Surrogate-model predictions

1. Pm-3m ScPt(110) on R-3m RbSmO2(10-11): ML-estimated r²SCAN+rVV10 (remark: this method failed a lab check: work of separation) separation work 0.85 J m-2
2. NiSb (0001) on GaGeTe (0001): ML-estimated r²SCAN+rVV10 (remark: this method failed a lab check: work of separation) separation work 1.5 J m-2